Within ML-r²SCAN, Sc7V (Fm-3m, cubic) is found to have a plasma frequency of 2.04 eV.
Ba3Pd4Sn4 (Immm, orthorhombic) was studied in ML-r²SCAN, where its plasma frequency equals 3.41 eV.
Eu3PdS6 (P21/c) was studied in ML-r²SCAN, where its plasma frequency equals 0.85 eV.
BaTcCu4Al2 (P4/mmm, tetragonal) was studied in ML-r²SCAN, where its plasma frequency equals 3.62 eV.
Mg4Al2Bi (Cmcm, orthorhombic) was studied in ML-r²SCAN, where its plasma frequency equals 4.37 eV.
CaIn2Si2GePt4 (I-4, tetragonal) was studied in ML-r²SCAN, where its plasma frequency equals 3.38 eV.
Ba5InSc5 (P-6m2, hexagonal) was studied in ML-r²SCAN, where its plasma frequency equals 1.39 eV.
Within ML-r²SCAN, SrCr9Ni2As12 (F-43m, cubic) is found to have a plasma frequency of 1.80 eV.
Within ML-r²SCAN, KMo6Se7 (P-1, triclinic) is found to have a plasma frequency of 0.92 eV.
Within ML-r²SCAN, Sr2Zn2Ag7Pt4 (Pmma) is found to have a plasma frequency of 4.28 eV.
Within ML-r²SCAN, Li2Pd3In (P-3m1, trigonal) is found to have a plasma frequency of 5.86 eV.
Nd2Th3 (R-3m, rhombohedral) was studied in ML-r²SCAN, where its plasma frequency equals 4.21 eV.
Within ML-r²SCAN, Nb8VC6N3 (Fmm2, orthorhombic) is found to have a plasma frequency of 3.54 eV.
Within ML-r²SCAN, Hg8Au2V (Imm2) is found to have a plasma frequency of 3.35 eV.
Within ML-r²SCAN, Ba12Ca2Sb4Pd13 (Immm) is found to have a plasma frequency of 1.54 eV.
Within ML-r²SCAN, VPd3P4 (R3, rhombohedral) is found to have a plasma frequency of 2.28 eV.